These calculated values have been blurred a little, so none is exact.

The approximate HSE06 segregation energy (from the interior of Al0.25Ga0.75N) for Sb_N at the Al₀.₂₅Ga₀.₇₅N/GaN(0001) interface (2D concentration of 2.85×10¹⁴ atoms per cm²) is -0.4 eV.
Within approximate r2SCAN, the segregation energy (from the interior of Al0.25Ga0.75As) for Se in place of As at the interface of Al0.25Ga0.75As on GaAs(001) (0.78×10¹⁴ per cm²) comes to 0.05 eV.
Within the approximate r2SCAN approximation, the segregation energy (from the interior of Al0.5Ga0.5As) for the Al₀.₅Ga₀.₅As/GaAs(001) heterojunction with an interfacial Cl interstitial (2D concentration of 1.56×10¹⁴ atoms per cm²) takes the value about -0.02 eV.
The approximate r2SCAN data give the segregation energy (from the interior of Ge) for Zn_Ge or Zn_Si at the Ge/Si(001) interface (2D concentration of 0.84×10¹⁴ atoms per cm²) as 0.11 eV.
When a substitutional Bi impurity (Ge or Si site) at the Si₀.₇₅Ge₀.₂₅-on-Si(110) interface (2D concentration of 0.6×10¹⁴ atoms per cm²) (remark: the alloy is an ordered stand-in) is treated with approximate r2SCAN, the segregation energy (from the interior of Si0.75Ge0.25) is 0.00 eV.
The segregation energy (from the interior of GaN) that approximate r2SCAN assigns to Zn_Al or Zn_Ga at the Al₀.₂₅Ga₀.₇₅N/GaN(0001) interface (2D concentration of 2.85×10¹⁴ atoms per cm²) is -0.05 eV.
With approximate r2SCAN, the segregation energy (from the interior of Si0.25Ge0.75) for zinc replacing germanium or silicon at the interface between the Ge layer and the Si₀.₂₅Ge₀.₇₅(001) substrate (2D concentration of 1.59×10¹⁴ atoms per cm²) (remark: the alloy is an ordered stand-in) is -0.08 eV.
We report the approximate HSE06 segregation energy (from the interior of Si0.75Ge0.25) for antimony occupying germanium or silicon sites at the interface of silicon grown on (001)-oriented Si₀.₇₅Ge₀.₂₅ (2D concentration of 1.66×10¹⁴ atoms per cm²) (remark: the alloy is an ordered stand-in) as about -0.08 eV.
The table lists the approximate r2SCAN segregation energy (from the interior of Si0.5Ge0.5) for B_Ge or B_Si at the Si₀.₅Ge₀.₅/Ge(001) heterointerface (2D concentration of 0.78×10¹⁴ atoms per cm²) (remark: the alloy is an ordered stand-in) as -0.1 eV.
System: a substitutional P impurity (Ge or Si site) at the Si₀.₅Ge₀.₅-on-Si(110) interface (2D concentration of 1.19×10¹⁴ atoms per cm²) (remark: the alloy is an ordered stand-in); functional: approximate HSE06; segregation energy (from the interior of Si): 0.02 eV.
Checked the approximate HSE06 segregation energy (from the interior of Al0.25Ga0.75As) for B_Al or B_Ga at the Al₀.₂₅Ga₀.₇₅As/GaAs(001) interface (2D concentration of 1.56×10¹⁴ atoms per cm²) and got -0.01 eV.
The approximate HSE06 value of the segregation energy (from the interior of GaAs) for In_Al or In_Ga at the Al₀.₅Ga₀.₅As/GaAs(001) interface (2D concentration of 1.56×10¹⁴ atoms per cm²) is 0.0 eV.
The predicted segregation energy (from the interior of Si0.25Ge0.75) for the Ge/Si₀.₂₅Ge₀.₇₅(001) heterojunction with Cl incorporated interstitially at the interface (2D concentration of 0.79×10¹⁴ atoms per cm²) (remark: another sort of site lies lower; the alloy is an ordered stand-in), using approximate r2SCAN, is 0.1 eV.
The approximate HSE06 result for the segregation energy (from the interior of Si0.75Ge0.25) of boron occupying germanium or silicon sites at the interface of silicon grown on (001)-oriented Si₀.₇₅Ge₀.₂₅ (2D concentration of 1.66×10¹⁴ atoms per cm²) (remark: the alloy is an ordered stand-in) is 0.03 eV.
